Calculated results with some random noise added

Formula, Symmetry, System, Method, Result
alpha-quartz silica, No. 154, N(O)–Zr(Si), approximate HSE06, binding energy (positive if they attract) (N_O(-1) + Zr_Si(0) → N_O–Zr_Si(-1)) -0.11 eV
wurtzite beryllium oxide, No. 186, F(O)–H(i), approximate HSE06, binding energy (positive if they attract) (F_O(-1) + H_i(-1) → F_O–H_i(-2)) 0.57 eV